Neural-network predictions for known or invented materials (not calculations).

Formula; Symmetry; Functional; Remark; Result
Ge14H8Li2O4; P2_1/c; ML-r²SCAN+rVV10; -; ΔHf -0.52 eV per atom
C16H8S4Se4; P-1; ML-r²SCAN and r²SCAN+rVV10; -; εs 4.60
K8Sr3CaSn2P8; Cc; ML-HSEsol; -; ΔHf -0.69 eV per atom
IrNb/a-HfO2; -; ML-r2SCAN; a learned potential made the glass; unrelaxed work of separation 3.30 J/m2
NiSr2P6O18(100) surface; P2_1; ML-r2SCAN; -; ionization energy 7.08 eV
YGa4(010) surface; Ama2; ML-r2SCAN; -; E_vac − EF 4.13 eV
CuAu(101)/Sc2Si2O7(111) interface; -; ML-r²SCAN+rVV10; this method failed a lab check; interfacial work of separation 0.69 J/m2
Cu with O in solid solution (700 K); -; ML-r2SCAN; -; GB segregation free energy -0.82 eV
amorphous Sb42Al30Si28 oxide; -; ML-r2SCAN; a learned potential made the glass; dielectric constant κ (static) 8.8
La2AsSb; P4/mmm; ML-r2SCAN; -; ΔHf -1.64 eV per atom
non-crystalline 68SnO2-16ZnO-16GeO2 (mol%); -; ML-r²SCAN+rVV10; a learned potential made the glass; modulus of elasticity in tension 115 GPa
Cr in Cu at 750 K; -; ML-r2SCAN; -; GB segregation free energy -0.30 eV